Q: What does an ML model of the study of adsorption in HSE06+D4 (starting from r²SCAN+rVV10's structures) give for the (10-10) surface of CeHSe [P63/mmc]?
A: The adsorption energy of CO by HSE06+D4 is -0.96 eV.

Task: estimate the ML-r²SCAN result for Pd7CuS2 [I4/mmm].
Answer: predicted band gap 0.00 eV

Q: What does ML-r²SCAN+rVV10 give for a neutral P vacancy in Al4Sb3P [P-43m] (P-rich)?
A: The defect formation energy is 4.24 eV.

Task: estimate the ML-r²SCAN+rVV10, quasi-harmonic to first order result for Sc2CdO4 [Fd-3m].
Answer: mean linear thermal expansion at 300 K by r2SCAN 5.7 10⁻⁶/K

Q: What does ML-r²SCAN+rVV10 with HSE06 band edges give for a TiN(100) contact to single-layer MoSSe (Se side down) (remark: this method failed a lab check)?
A: The electron barrier is 0.26 eV.

Q: What does ML-r²SCAN+rVV10 give for amorphous Ba54Ti46 oxide (remark: a learned potential made the glass)?
A: The formation energy is -3.33 eV/atom.

Task: estimate the ML-r²SCAN+rVV10 result for amorphous Sn66Ge21Zn13 oxide (remark: a learned potential made the glass).
Answer: Young's modulus 112 GPa

Task: estimate the ML-r²SCAN result for orthorhombic Cu2S3Si [Imm2].
Answer: shear modulus 38.6 GPa

Q: What does ML-r²SCAN+rVV10 give for glassy SiAlKOx (Si:Al:K = 51:27:22) (remark: a learned potential made the glass)?
A: The Young's modulus is 53 GPa.

Task: estimate the ML-r²SCAN result for monoclinic Ca2FeNbPtSi [P2/c].
Answer: plasma frequency 1.89 eV

Task: estimate the ML-r²SCAN result for a neutral Zn vacancy in Zn [C2/m] (Zn-rich).
Answer: defect formation energy 0.36 eV

Task: estimate the ML-r²SCAN result for Ag2RuO3 [C2/c].
Answer: hole mass 2.68 m_e